Surrogate-model predictions

monoclinic Ta$_{2}$Se$_{3}$(10$\bar{1}$) on top of tetragonal CuAlSe$_{2}$(110); ML-r2SCAN+rVV10 (remark: this method failed a lab check: work of separation); work of separation 0.3 J/m²
P6/mmm ThNi2(10-11) on P63/mmc InSe(0001); ML-r2SCAN+rVV10 (remark: this method failed a lab check: work of separation); work of separation 1.1 J/m²
cubic LaCd(100) on top of tetragonal BaTe$_{3}$(001); ML-r2SCAN+rVV10 (remark: this method failed a lab check: work of separation); work of separation 2.6 J/m²
tetragonal Fe$_{2}$B(001) on top of rock-salt NdN(100); ML-r2SCAN+rVV10 (remark: this method failed a lab check: work of separation); work of separation 3.4 J/m²
face-centered cubic Ni(111) on top of orthorhombic BiInO$_{3}$(010); ML-r2SCAN+rVV10 (remark: this method failed a lab check: work of separation); work of separation 1.8 J/m²
monoclinic As$_{2}$Se$_{3}$(010) on top of rhombohedral TlBiS$_{2}$(10$\bar{1}$4); ML-r2SCAN+rVV10; work of separation 0.4 J/m²
tetragonal HgCdTe$_{2}$(100) [zincblende (110)] on top of rhombohedral KPrO$_{2}$(0001); ML-r2SCAN+rVV10; work of separation 0.5 J/m²
hexagonal MnAs(10$\bar{1}$0) on top of tetragonal Zr$_{3}$Te(100); ML-r2SCAN+rVV10; work of separation 2.6 J/m²
cubic Mo$_{3}$Ge(100) on top of cubic RuSi(100); ML-r2SCAN+rVV10 (remark: this method failed a lab check: work of separation); work of separation 4.7 J/m²
hexagonal LaCu$_{2}$(10$\bar{1}$1) on top of hexagonal Pd$_{2}$Ge(10$\bar{1}$0); ML-r2SCAN+rVV10; work of separation 2.6 J/m²
B$_{27}$-TiB(101) on top of trigonal IrGe$_{4}$(10$\bar{1}$0); ML-r2SCAN+rVV10; work of separation 4.2 J/m²
D03 LaMg$_{3}$(111) on top of tetragonal SrGa$_{4}$(112); ML-r2SCAN+rVV10; work of separation 1.7 J/m²
cubic CoGa(110) on top of fcc Pt(110); ML-r2SCAN+rVV10; work of separation 4.3 J/m²
cubic NiAl(110) on top of tetragonal Bi$_{2}$OS$_{2}$(001); ML-r2SCAN+rVV10 (remark: this method failed a lab check: work of separation); work of separation 1 J/m²
cubic Li$_{3}$Sb(110) on top of orthorhombic Na$_{2}$PtO$_{2}$(001); ML-r2SCAN+rVV10; work of separation 1.1 J/m²
cubic ZnSe(110) on top of orthorhombic ThS$_{2}$(100); ML-r2SCAN+rVV10; work of separation 0.4 J/m²